{"compound": "LaMgInRuO6", "space_group": "C2", "method": "ML-r2SCAN+U", "predicted direct band gap [eV]": 0.72}
{"compound": "bismuth cadmium palladium oxide Bi2CdPdO6", "space_group": "R3", "method": "ML-DFT (r2SCAN)", "in-plane (ab) electron effective mass [m₀]": 0.84}
{"compound": "Ti3Ta2Mn7", "space_group": "Immm", "method": "ML-DFT (r2SCAN)", "B/G": 1.36}
{"compound": "nickel rhodium aluminum silicide NiRh4AlSi", "space_group": "P-62m", "method": "ML-DFT (r2SCAN)", "absorption cross section per particle volume (C_abs/V) for a small sphere immersed in water, 400 to 700 nm [μm²/μm³]": 14.0}